Properties predicted by machine learning (not calculations).

[ML-r²SCAN with HSE06's shift] As2S15Se83 glass (remark: a learned potential made the glass; this method failed a lab check): predicted Tauc gap = 1.5 eV
[ML-DFT-r2SCAN] largely disordered Mn gate on a-ZrO2, interfacial oxygen 2 nm⁻² (remark: a learned potential made the glass; this method failed a lab check): effective work function = 4.2 eV
[ML-r²SCAN+rVV10] GaGe3As4 (space group P4212) (remark: without LO-TO splitting): highest zone-center phonon frequency = 281 cm-1
[ML-r²SCAN with hybrid band edges] a-Ti0.7Si0.3O1.22N0.52/InAlAs2 (remark: a learned potential made the glass; this method failed a lab check): electron barrier = 0.5 eV